ML estimates (not first-principles results).

Ge (111) (Fd-3m) on top of Gd2Ti2O7 (100) (Fd-3m) by ML-r2SCAN+rVV10 with HSE06 band edges (remark: 4f levels left out) -> valence offset (film less substrate) 3.6 eV
AgScO2 (11-20) (R-3m) on top of InP (110) (F-43m) by ML-r2SCAN+rVV10 with HSE06 band edges -> valence offset (film less substrate) -1.2 eV
I-42d CdGeAs2(100) on P4/nmm LaOF(001) by ML-r2SCAN+rVV10 with HSE06 band edges -> valence offset (film less substrate) 2.8 eV
Fd-3m Si(100) on F-43m CdTe(110) by ML-r2SCAN+rVV10 with HSE06 band edges -> valence offset (film less substrate) 0.6 eV
Na2Se (110) (Fm-3m) on top of RbLuS2 (0001) (R-3m) by ML-r2SCAN+rVV10 with HSE06 band edges -> valence offset (film less substrate) -1.7 eV
Ca2Sn (101) (Pnma) on top of Sb2S3 (100) (Pnma) by ML-r2SCAN+rVV10 with HSE06 band edges -> valence offset (film less substrate) 1.3 eV
La2Hf2O7 (110) (Fd-3m) on top of BaSnF6 (01-12) (R-3) by ML-r2SCAN+rVV10 with HSE06 band edges -> valence offset (film less substrate) 3.8 eV
KPrS2 (0001) (R-3m) on top of CaWO4 (001) (I41/a) by ML-r2SCAN+rVV10 with HSE06 band edges (remark: 4f levels left out) -> valence offset (film less substrate) 4.9 eV